Estimates, from a fitted model

Meanwhile, the ML-estimated Young's modulus of Ce$_{0.78}$Nd$_{0.22}$B$_6$ is 290 GPa. Chapter 3 focuses on K$_3$FeSi$_2$O$_7$, with an ML-estimated Young's modulus E of 73 GPa. Sample: SeC6. Known ML-estimated Young modulus: 65 GPa. At ambient conditions the ML-estimated Youngs modulus of Sr2GdGaTe5 is 43 GPa.